# Values estimated by a neural network for possibly hypothetical materials (not calculations)

With ML-r²SCAN+rVV10, we obtain for W₀.₇₃Si₀.₂₇O₂.₇₃ glass (remark: a learned potential made the glass) a density of 4.67 g/cm³.
Calculations on a (116)-oriented Sr₂SmCu₂TaO₈ surface (I4/mcm) (from the bulk band edges) with ML-hybrid DFT (HSE06) (remark: 4f levels left out) yield an ionization potential of 6.39 eV.
With ML-r²SCAN+rVV10, we obtain for Al₀.₃₅Zr₀.₃La₀.₂₁Si₀.₁₄O₁.₇₂ glass (remark: a learned potential made the glass) a density of 4.57 g/cm³.
Calculations on silicon zirconium lanthanum aluminum oxynitride glass (Zr/(Si+Zr+La+Al) = 0.18, La/(Si+Zr+La+Al) = 0.06, Al/(Si+Zr+La+Al) = 0.03, N/(N+O) = 0.17) with ML-r²SCAN+rVV10 (remark: a learned potential made the glass) yield a density of 3.26 g/cm³.
Calculations on Al (001) on InTaO₄ (1̄11) with ML-r²SCAN+rVV10 (remark: this method failed a lab check) yield a work of separation of 1.47 J/m².
Calculations on Sr₂ZrTcO₆ (Fm3̄m) with ML-DFT (r2SCAN) yield a hole mass of 1.90 m_e.
With ML-DFT (r2SCAN), we obtain for largely disordered Cd3Mo on amorphous HfSiO4 (remark: a learned potential made the glass; this method failed a lab check) an effective work function of 4.10 eV.
With ML-DFT (r2SCAN), we obtain for Ba₃La₂Al₁₅ (P6₃/mmc) a plasma frequency of 2.96 eV.